Calculated results with some random noise added

crystal	system	theory	remark	pair binding energy (Fermi level at the host's own trapped hole's level, positive = bound) [eV]
ferroelectric orthorhombic HfO2	complex of an O vacancy and an Y-on-Hf substitution (V_{O}–Y_{Hf})	approximate DFT-HSE06	the host may rearrange around Y_Hf(+1)	0.17